Values estimated by a neural network for possibly hypothetical materials (not simulated directly).

ML-r2SCAN+U gives a neutral vacancy on the Fe sublattice (VFe) in FeF3 (P4_2/mnm, tetragonal) (Fe-rich) a formation energy of 12.4 eV.
ML-r2SCAN+rVV10 gives amorphous La74In26 oxide (remark: a learned potential made the glass) a Young's modulus of 80 GPa.